{"formula": "ScNiSi on ZnO(000-1)", "xc": "ML-r2SCAN with HSE06 band edges", "remark": "this method failed a lab check", "electron Schottky barrier [eV]": 0.13}
{"formula": "SrTiV2O8", "sg": "P-3m1", "case": "(10-12) surface", "xc": "ML-r²SCAN", "ionization potential (IP) [eV]": 7.50}
{"formula": "LaPtBi", "sg": "P-62m, #189", "case": "neutral platinum vacancy defect, platinum-rich environment", "xc": "ML-r²SCAN", "energy of formation [eV]": 1.07}
{"formula": "Ga3FeCu3Pt2Au", "sg": "I4mm", "xc": "ML-r²SCAN", "predicted band gap [eV]": 0.00}
{"formula": "NiCuBi2", "sg": "P-3m1, #164", "case": "copper–bismuth anti-site defect pair, charge: 0", "xc": "ML-r²SCAN", "close anti-site pair energy [eV]": 2.18}
{"formula": "AlNi5Ag10Se3", "sg": "P-3m1", "xc": "ML-r²SCAN", "predicted band gap [eV]": 0.00}
{"formula": "BaCaPd2Al4", "sg": "Amm2", "case": "(100) surface", "xc": "ML-BEEF-vdW, on RPBE's structures", "E_ads of CO (BEEF-vdW) [eV]": -1.23}
{"formula": "LaxBi1−xInO3 (x = 0.5)/PbZrxHf1−xO3 (x = 0.75) heterojunction on a (001) BaZrO3 substrate", "xc": "an ML model of a dielectric-dependent hybrid + spin-orbit coupling", "remark": "this method failed a lab check", "conduction-band edge of the second layer above that of the first layer [eV]": -0.27}